Estimates, from a fitted model

For each compound: ML-estimated formation energy [eV/atom]; ML-estimated Hill shear modulus [GPa]; ML-estimated Debye temperature θ_D [kelvin]
cubic intermetallic Mg2Cd11 (Pm-3, cubic) = -0.03 18.3 200
zirconium fluoride ZrF2 = -3.28 41.9 380
Si4Ta5 = -0.58 128 430
Ba4SbAsO = -1.68 21.4 190
InSeBr = -0.82 10.3 150
nickel phosphide Ni3P5 = -0.39 76 490
orthorhombic Al4SiO4 (Cmc21, orthorhombic) = -2.49 61 630
potassium aluminum hydride KAl3H10 = -0.13 23.0 530
silver strontium fluoride AgSrF3 = -2.89 22.1 270
Ba3CdSn2O6 = -2.25 29.8 250
monoclinic Cu3S3Cl (P21/c, monoclinic) = -0.36 20.5 260
MoS2O7 = -1.46 11.7 250
Zn5P2O10 = -2.22 34.4 400
YbAs3H6O6 = -1.29 17.2 300
AsBrF8 = -1.63 6.6 180
TmCo0.02Pd1.98Si2 = -0.91 52 320
CeMo2Br4O16 = -1.05 15.6 230
LiLu (Fm-3m) = 0.02 15.6 190
Pr3Sn7 (Cmmm) = -0.69 31.9 220
manganese silicide Mn2Si = -0.33 96 550
O6Pb2Pd = -0.82 55 320
gallium hydride GaH3 = 0.17 7.9 260
CTi2O6 = -2.64 51 550
intermetallic V5Ir2 = -0.44 113 440